At the ML-r2SCAN meta-GGA level, the (100) surface of Cd3Te16Pb12Au (Pm-3m) shows a surface formation energy of 0.2 J/m2.
At the ML-DD-RSH-CAM level, the S$_\text{Mg}$ defect in ordered MgTe$_{0.75}$S$_{0.25}$ (Pmn2$_{1}$, #31) (remark: further charges may be stable) shows a transition level ε(+/0) measured from the VBM of 1.0 eV.
According to ML-HSE06 on a learned potential's paths, Li vacancy hopping in CuTa$_{4}$MgLi$_{4}$N$_{4}$O$_{24}$ (Fmmm, #69) (ion charge: 1, path: the easiest) has a diffusion barrier of 1.0 eV.
At the ML-r2SCAN meta-GGA level, the (21$\bar{3}$0) face of Ti$_{12}$Si$_{5}$Ir$_{11}$Pd$_{3}$ (P6$_{3}$/mmc, #194) shows an E$_{vac}$ − E$_{F}$ of 4.3 eV.
At the ML-r2SCAN meta-GGA level, Nb2OsPtSn2 (I-42d) shows an average electron effective mass of 0.4 m_e.
At the ML-r2SCAN with HSE06's shift level, germanium-tellurium-selenium glass (31 at.% Ge, 42 at.% Te and 27 at.% Se) (remark: a learned potential made the glass; this method failed a lab check) shows a predicted band gap energy by the Tauc method of 0.8 eV.
According to ML-HSE06 hybrid DFT, B on O's site in CuInO2 (P63/mmc) (remark: further charges may be stable) has a transition level ε(0/-) measured from the VBM of 1.3 eV.
According to ML-r2SCAN meta-GGA, CrEu$_{2}$K$_{2}$Se$_{3}$O$_{16}$ (C2/m, #12) has a m$_{h}$* of 13 m_e.
According to ML-r2SCAN meta-GGA, the (31$\bar{2}$) face of MoDy$_{5}$ (C2/m, #12) has a surface formation energy of 1.0 J/m2.
According to ML-r2SCAN+rVV10, the (001) surface of LiCa2Y2AsS4 (C2/m) (from the bulk band edges) has an ionisation energy of 3.7 eV.
At the ML-r2SCAN+rVV10 level, Hf$_{26.6}$Lu$_{4.4}$Si$_{3.1}$O$_{65.9}$ glass (remark: a learned potential made the glass) shows a mass per unit volume of 8.8 g/cc.
According to an ML model of the study of a defect (r2SCAN, against HSE06's band edges), interstitial I in Ga6GeAs4Se5 (Imm2) (remark: further charges may be stable) has a mid-gap defect formation energy in the most favourable chemical-potential limit of 3.1 eV.
According to ML-r2SCAN+U, NiNb$_{2}$CaO$_{6}$ (R3, #146) has a m$_{h}$* of 4 m_e.
At the ML-r2SCAN+rVV10 level, PuCeBr$_{4}$Cl$_{12}$ (Pm, #6) shows a m$_{h}$* of 8 m_e.
According to ML-r2SCAN+rVV10 with HSE06 band edges, a ScSi(001)/YVO$_{4}$(100) stack (remark: this method failed a lab check) has an n-type barrier height of 0.3 eV.
At the ML-r2SCAN+rVV10 level, Fm-3m Pt(110) on P-421m BaS3(001) (remark: this method failed a lab check) shows a work of interfacial separation of 2.3 J/m2.